Rough figures, taken from calculations and perturbed at random.

Result for the H–Si complex (Hᵢ–Si_La) in hexagonal La₂O₃, approximate r²SCAN level, pairing energy (energy cost of separating the pair) for (Si_La–Hᵢ)²⁺ from Si_La⁺ + Hᵢ⁺: 0.9 eV.
In the approximate r²SCAN+rVV10 with HSE06 band edges description of monolayer PdSe2 on Ta(100) (remark: the sheet didn't stay whole; this method failed a lab check: a barrier's change between two contacts, against spectra), the φBp is about 1.5 eV.
For reference, the approximate r²SCAN pairing energy (energy cost of separating the pair) for (Al_Zr–Ga_Hf)⁺ from Al_Zr⁰ + Ga_Hf⁺ for Al on Zr's site next to Ga on Hf's site in HfZrO4 (Pc, an ordered alloy) (remark: the host may rearrange around Al_Zr–Ga_Hf(+1); the host may rearrange around Ga_Hf(+1)) is about 1.0 eV.
In approximate r²SCAN, the ΔEm ([0 0 1] direction) associated with Si diffusing interstitially in O₂Sn (P4₂/mnm, rutile, +4 charge state) (remark: In r2SCAN a form with the displaced host atom further from the guest, or the host further rearranged, lies up to 0.2 eV below the lowest compact form) is 0.23 eV.
For the pairing energy (energy cost of separating the pair) for neutral pair from neutral constituents of Li on Zn's site next to N on O's site in InGaZnO4 (P2/m, an ordered alloy), approximate HSE yields 0.66 eV.
Within the approximate HSE approximation, the (2+/0) CTL above the VBM for S substituting for O (S_O) in monoclinic Ga₂O₃ takes the value 1.50 eV.
The approximate r²SCAN result for the impurity-vacancy binding energy (positive for attraction) of Sn migration by the vacancy mechanism in Ir (Fm-3m, fcc, on Ir's site, paired with a vacancy of Ir) is about 0.46 eV.
The short answer is that the approximate r²SCAN+rVV10 with HSE06 band edges barrier height for electrons going from the substrate to the film for monoclinic LuTaO₄(010) with a monoclinic YTaO₄(010) overlayer is about 0.22 eV.
With approximate r²SCAN+rVV10 with HSE06 band edges, the barrier height for holes going from the film to the substrate for zinc-blende AlSb(110) with a SiO₂(100) (P4₁2₁2) overlayer is -3.94 eV.
The pairing energy (energy cost of separating the pair) for (Mg_C–V_C)⁰ from Mg_C⁰ + V_C⁰ that approximate r²SCAN assigns to the Mg–vacancy pair (V_C–Mg_C) in diamond (C) is about 8.4 eV.
